Estimates for ideal, clean interfaces

formula  theory  ideal work of separation [J m⁻²]
I4/mmm Bi2O2Se(112) on R-3m AgScO2(0001)  estimated r2SCAN+rVV10  1.55